Rough figures, taken from calculations and perturbed at random

approximate HSE06 predicts that the N_O-W_Hf complex in HfZrO4 (Pc) (an ordered alloy) (remark: the host may rearrange around N_O–W_Hf(+7); N_O–W_Hf(+7) may not be converged; N_O–W_Hf(+5) may not be converged; a level of N_O–W_Hf may be missing) has a transition level above valence band (+7/+5) of 0.7 eV. approximate HSE06 gives a complex of a vacancy on the germanium site and interstitial fluorine in diamond-cubic Ge a transition level above valence band (0/-1) of 0.83 eV. approximate HSE06 gives P on the S sublattice directly beside Nb substituting for Mo in bulk 2H-MoS2 an energy of the 0/-1 transition above the valence band top of 0.35 eV. approximate r2SCAN predicts that vanadium migration by the interstitial mechanism in Y3Al5O12 (Ia-3d) (garnet, charge +2, unpaired electrons: 3) has a migration barrier for 3D percolation of 0.92 eV. approximate HSE06 gives a nearest-neighbor pair of Sn replacing a Ga atom and F on the O site in crystalline InGaZnO4, with Ga and Zn ordered in rows an energy gain upon F_O(+1) + Sn_Ga(+1) → F_O–Sn_Ga(+2) of -1.03 eV. approximate HSE06 predicts that the nearest-neighbour pair of a single Fe atom replacing Ga and the F-on-O substitution in monoclinic Ga2O3 has a binding energy when E_F lies at the host's own trapped hole's level of -0.38 eV. approximate r2SCAN gives scandium migration by the vacancy mechanism in HfO2 (Pca21) (polar orthorhombic, on Hf's site, paired with a vacancy of Hf, charge -5) (remark: The guest and the vacancy have formal charges of one sign, so they may repel, and be kept together only by the definition; The r2SCAN search in 96 sites also met a path whose top is at only about 2.2 eV) a kinetic barrier to long-range diffusion (along [0 0 1]) of 2.76 eV. approximate HSE06 gives Hf on Al's site next to Mg on Al's site in θ-Al2O3 (C2/m) a binding energy (positive if they attract) (Hf_Al(0) + Mg_Al(-1) → Hf_Al–Mg_Al(-1)) of 0.11 eV. approximate HSE06 predicts that the 1NN complex of substitutional Be on the Al site with Te at a site normally held by As in zinc-blende AlAs (F-43m) has a binding energy evaluated at the conduction band's bottom of 0.62 eV. approximate HSE06 predicts that a complex of a single Li atom replacing Zn and Sn at a site normally held by Zn at nearest-neighbour separation in wurtzite ZnO (remark: a level of Li_Zn(0) may be missing; Li_Zn probably holds its hole too weakly here) has a binding energy in the neutral charge state of 3.37 eV. approximate HSE06 predicts that the Ti_Zr-V_O pair in monoclinic ZrO2 has a position of the +3/+2 level above the VBM of 0.02 eV. approximate r2SCAN predicts that In on the Ti site paired with a Ti vacancy in TiC (Fm-3m) (rock-salt) (remark: The search reached its limit of time before it had tried every likely hop, so a lower path is likelier than usual; The C atoms round a vacancy of Ti can bond to each other in many ways, of which a search meets only some) has an energy barrier for diffusion (excluding formation) (in all three dimensions) of 6.18 eV.